Machine-learning estimates, not calculations

I4/mmm VNi3(101) on Pm-3m NbO(100)
functional: ML-r2SCAN+rVV10
work of separation: 4.3 J/m²

Fd-3m LiGa(111) on P-6m2 GaSe(0001)
functional: ML-r2SCAN+rVV10
remark: this method failed a lab check: work of separation
work of separation: 0.4 J/m²

hexagonal Pd2Ge(10-10) on a face-centered cubic Ac(110) substrate
functional: ML-r2SCAN+rVV10
work of separation: 3 J/m²

tetragonal AgAlSe2(101) on a 3R-CuCrO2(1-102) substrate
functional: ML-r2SCAN+rVV10
work of separation: 1.3 J/m²

R-3m NaYS2(10-14) on P213 ZrOS(110)
functional: ML-r2SCAN+rVV10
work of separation: 0.9 J/m²

TiSi2(001) [Cmcm] on a cubic NiAl(110) substrate
functional: ML-r2SCAN+rVV10
work of separation: 2.7 J/m²

CuPd(110) deposited on Li2O(110)
functional: ML-r2SCAN+rVV10
remark: this method failed a lab check: a work of adhesion's change between two substrates
work of separation: 1.4 J/m²

body-centered cubic Na(111) on a face-centered cubic Pd(110) substrate
functional: ML-r2SCAN+rVV10
work of separation: 2.2 J/m²

I4/mcm Ta5Si3(101) on C2/c Ta6S(001)
functional: ML-r2SCAN+rVV10
work of separation: 4.8 J/m²

cubic FeNi3(100) on a cubic CsPbCl3(100) substrate
functional: ML-r2SCAN+rVV10
remark: this method failed a lab check: work of separation
work of separation: 1.3 J/m²

trigonal Zr5Te6(11-20) on a tetragonal BaS3(001) substrate
functional: ML-r2SCAN+rVV10
remark: this method failed a lab check: work of separation
work of separation: 2.2 J/m²

P-6m2 LiPd(0001) on Pm-3n V3Sb(111)
functional: ML-r2SCAN+rVV10
work of separation: 3.5 J/m²

P63/mcm Hf5Si3(10-10) on Pnma Sb2S3(100)
functional: ML-r2SCAN+rVV10
remark: this method failed a lab check: work of separation
work of separation: 2.9 J/m²

tetragonal Tb2O2Te(101) on a cubic SnTe(111) substrate
functional: ML-r2SCAN+rVV10
work of separation: 0.6 J/m²

La(001) deposited on polar orthorhombic hafnia-structured HfO2(100)
functional: ML-r2SCAN+rVV10
remark: this method failed a lab check: a work of adhesion's change between two substrates
work of separation: 1.8 J/m²

Im-3m Mo(110) on I4/mcm TlInSe2(110)
functional: ML-r2SCAN+rVV10
remark: this method failed a lab check: work of separation
work of separation: 2.3 J/m²